compound; theory; n-type barrier height [eV]
ruthenium(0001) on a Ti-ended calcium titanate (010) (orthorhombic perovskite type) substrate; ML-r2SCAN+rVV10 with HSE06 band edges; 0.59
platinum(001) on a tin dioxide (110) (rutile type) substrate; ML-r2SCAN+rVV10 with HSE06 band edges; 0.23